Machine-learning estimates, not calculations

| Crystal | Functional | Remark | Work of separation [J/m²] |
|---|---|---|---|
| antimony triiodide (01-12) on Ag2BaSnS4(100) | ML-r2SCAN+rVV10 | - | 0.53 |
| Pnma BaCl2(001) on Cmc21 Si2N2O(110) | ML-r2SCAN+rVV10 | - | 0.72 |
| P4/mmm FePt(001) on C2/c CaGa4O7(110) | ML-r2SCAN+rVV10 | this method failed a lab check: work of separation | 2.03 |
| dicobalt silicide (100) on tellurium dioxide (110) | ML-r2SCAN+rVV10 | this method failed a lab check: work of separation | 1.94 |
| LuRh2(110) on zirconium monosilicide (001) | ML-r2SCAN+rVV10 | - | 4.35 |
| Ta3B2(110) on boron arsenate (100) | ML-r2SCAN+rVV10 | this method failed a lab check: work of separation | 4.03 |
| R3m GeTe(11-20) on Fdd2 Au2O3(010) | ML-r2SCAN+rVV10 | - | 1.75 |
| Cmce CoGe2(110) on P63/mmc Tm(10-10) | ML-r2SCAN+rVV10 | - | 3.6 |